Machine-learning estimates, not calculations

formula; theory; interface separation energy [J/m²]
orthorhombic TiGe2 (111)/tetragonal ZrAl3 (001) junction; estimated r²SCAN+rVV10; 2.4
Pm-3m CoGa(110) on Fddd TiGe2(001); estimated r²SCAN+rVV10; 2.8